ML-r²SCAN gives a CaTe2(11-1) slab [C2/c] a predicted gap at face of 0.42 eV.
ML-r²SCAN+rVV10 gives an In2S3(100) slab [Imm2] a predicted gap at face of 1.11 eV.
ML-r²SCAN+rVV10 predicts that a C9H7ClCuAl3O2(010) slab [P-1] has a predicted gap at face of 2.43 eV.
ML-r²SCAN+U predicts that a Sr2CaO4(110) slab [Imma] has a predicted gap at face of 2.15 eV.